Machine-learning estimates, not calculations

When S_O with a neighbouring V_O with charge 0 in Y2O3 (bixbyite) is calculated with ML-r2SCAN, the hopping barrier for long-range diffusion is 2.89 eV.

We ran estimated HSE06 on one Al atom in place of a host Mo atom directly beside a single Nb atom replacing Mo in bulk 2H-MoS2 and found that its binding energy evaluated at mid-gap is -0.63 eV.

We ran ML-HSE06 on a nearest-neighbor pair of Hf on the Al site and a Ca atom occupying an Al site in alpha-Al2O3 in R-3c and found that its binding energy with pair and constituents neutral is 6.5 eV.

When the vanadium interstitial neighboring the vanadium interstitial in silicon-I is calculated with ML-estimated HSE06, the binding energy (> 0 is attractive) for (vanadium_i–vanadium_i) (q = +1) formed from vanadium_i (q = 0) + vanadium_i (q = +1) is 1.26 eV.

We ran surrogate HSE06 on the S_O-Y_Hf pair in monoclinic HfO2 (remark: shallow levels aren't counted) and found that its +7/+5 thermodynamic level (from VBM) is 0.54 eV.

We ran ML-predicted r2SCAN on Co substituting Ge and migrating via a Ge vacancy with charge +1 in Ge (diamond-cubic) and found that its migration barrier is 1.14 eV.

When the F_N-I_N complex in wurtzite GaN is calculated with ML-predicted HSE06, the binding energy (positive if they attract) (F_N(+2) + I_N(+2) → F_N–I_N(+4)) is -1.29 eV.

When the interstitial Al atom in charge state +3 in ZrO2 (monoclinic) is calculated with ML-predicted r2SCAN, the energy barrier for diffusion (excluding formation) is 2.26 eV.

When the 1NN complex of Si on the In sublattice with Sb on the In sublattice in zinc-blende InP is calculated with ML-predicted HSE06 (remark: shallow levels aren't counted), the +2/+1 thermodynamic level below the CBM is 0.17 eV.

We ran ML-predicted HSE06 on one Se atom in place of a host O atom in the first coordination shell of Mg occupying one La site in hexagonal La2O3 in P-3m1 and found that its fixed-charge binding energy for Mg_La(-1) + Se_O(0) → Mg_La–Se_O(-1) is 0.83 eV.

When a N_O substitution paired with Zr replacing a Zn atom in crystalline InGaZnO4, with Ga and Zn ordered in rows is calculated with ML-predicted HSE06, the binding energy of the complex formed via N_O(+4) + Zr_Zn(+2) → N_O–Zr_Zn(+6) is -2.28 eV.

When Ta interstitial with charge +2 in CaF2 (fluorite-type) is calculated with ML-estimated r2SCAN, the migration energy is 2.27 eV.

We ran ML-predicted r2SCAN on the Ru interstitial in charge state 0 in bixbyite In2O3 and found that its migration barrier is 1.59 eV.

When one Ti atom in place of a host Zr atom next to an extra Co atom between lattice sites in Hf0.5Zr0.5O2 in hafnia's polar orthorhombic form, with Hf and Zr in alternate (001) planes is calculated with ML-estimated HSE06 (remark: shallow levels aren't counted), the E_C − ε(-1/-2) is 0.59 eV.

When the K-on-Si substitution as a nearest neighbour of a single H interstitial in 4H-SiC is calculated with ML-HSE06 (remark: shallow levels aren't counted), the charge transition level (-1/-2) below the conduction band minimum is 0.99 eV.

When the Au_C-V_C pair in TaC (rock-salt) is calculated with ML-estimated r2SCAN, the migration enthalpy is 4.11 eV.

We ran ML-predicted r2SCAN on the I_O–V_O complex with charge +3 in SnO in P4/nmm (tetragonal) and found that its migration barrier is 1.73 eV.

When As on N's site next to Hf on Al's site in wurtzite AlN in P63mc is calculated with estimated HSE06 (remark: shallow levels aren't counted), the transition level above valence band (+1/0) is 4.57 eV.

When oxygen at a nitrogen site next to substitutional sulfur on the nitrogen sublattice in β-Si3N4 is calculated with ML-estimated HSE06, the binding energy (positive if they attract) (O_N(-1) + S_N(-1) → O_N–S_N(-2)) is 1.29 eV.

We ran surrogate HSE06 on the N_C-Zn_C pair in diamond and found that its binding energy when E_F lies at mid-gap is 4.48 eV.

We ran surrogate HSE06 on Ca atom at an interstitial site in charge state +2 in LiTaO3 in R3c (rhombohedral) and found that its activation energy for migration is 1.73 eV.

When a complex of a N atom occupying an O site and Sn at a Si site in hafnon (HfSiO4) is calculated with ML-HSE06, the binding energy with pair and constituents neutral is 0.32 eV.

We ran ML-predicted r2SCAN on substitutional Ag on the Rh sublattice diffusing with a Rh vacancy in Rh (fcc) and found that its migration barrier is 1.82 eV.

When Zr substituting for Mg beside substitutional Sr on the Mg sublattice in MgO in Fm-3m is calculated with ML-estimated HSE06, the binding energy of the complex formed via Sr_Mg(0) + Zr_Mg(+1) → Sr_Mg–Zr_Mg(+1) is 0.08 eV.

We ran estimated r2SCAN on Sc-site Ni with an adjacent Sc vacancy, q = -4 in Sc2O3 (bixbyite) and found that its migration enthalpy is 2.18 eV.

We ran ML-HSE06 on a complex of an extra, interstitial H atom and a Li_i interstitial in ZrSiO4 in I41/amd and found that its binding energy associated with H_i(-1) + Li_i(-1) → H_i–Li_i(-2) is 0.06 eV.

We ran ML-HSE06 on La on Ga's site next to Se on O's site in β-Ga2O3 (remark: shallow levels aren't counted) and found that its position of the +4/+2 level above the VBM is 0.8 eV.

We ran ML-estimated r2SCAN on migration of interstitial F in Ir in Fm-3m (fcc) and found that its migration energy is 1.48 eV.

We ran ML-predicted r2SCAN on interstitially diffusing Ga, q = -1 in orthorhombic Si2N2O and found that its migration energy is 0.74 eV.

We ran estimated r2SCAN on interstitially diffusing Sn [+1] in GaAs (zinc-blende) and found that its migration barrier is 1.01 eV.

When Ti on the Ga site complexed with vanadium in an interstitial position in CuAu-type In₀.₅Ga₀.₅As (chemically ordered alloy) is calculated with surrogate HSE06 (remark: shallow levels aren't counted), the (+2/+3) charge transition level above the VBM is 0.01 eV.

We ran estimated r2SCAN on Fe_Al bound to a nearest-neighbour Al vacancy in fcc Al and found that its activation energy for migration is 0.96 eV.